Estimates, from a fitted model

The ML-estimated melting point of K0.48Cs0.52Br is 905 K at ambient temperature.
ML-estimated melting temperature [Ti6Ho6EuAs2O25] = 1666 K